Surrogate-model predictions

[estimated HSE06] cubic In2O3, Cl_O-Si_O pair (remark: shallow levels aren't counted): transition level above valence band (+5/+3) = 1.55 eV
[estimated HSE06] θ-Al2O3, Ba on Al's site next to Ti on Al's site (remark: shallow levels aren't counted): transition level above valence band (+1/0) = 1.14 eV
[ML-predicted HSE06] wurtzite ZnO, Co interstitial carrying total charge +1: rate-limiting migration barrier = 0.63 eV
[ML-estimated HSE06] wurtzite GaN, zirconium substituting for gallium beside substitutional iron on the gallium sublattice: charge-neutral pair binding energy = 1.15 eV
[estimated HSE06] m-ZrO2, In-on-Zr substitution and one W atom in place of a host Zr atom on neighbouring sites (remark: shallow levels aren't counted): transition level below conduction band (-1/-2) = 0.21 eV
[surrogate HSE06] wurtzite BeO, In-on-Be substitution directly beside a single Be vacancy: stabilization energy of the pair in In_Be(+1) + v_Be(+1) → In_Be–v_Be(+2) = 0.14 eV
[surrogate HSE06] zinc-blende InP in F-43m, nearest-neighbor pair of oxygen on the phosphorus site and aluminum replacing an indium atom: binding energy (Fermi level at mid-gap) = 0.28 eV
[ML-HSE06] silicon, Ag on Si's site next to interstitial Cr: complex binding energy for total charge +1 = 1.03 eV